| crystal | symmetry | functional | optical dielectric constant (real part, 633 nm) |
|---|---|---|---|
| Sn2Pd2La | I4/mmm | ML-r²SCAN | -1.8 |
| Rh4Pt | I4/m | ML-r²SCAN | -36.4 |
| Ca3Y3O2 | P-62m | ML-r²SCAN | -2.1 |
| Pt3PdLa2Si4 | P-4m2 | ML-r²SCAN | -1.5 |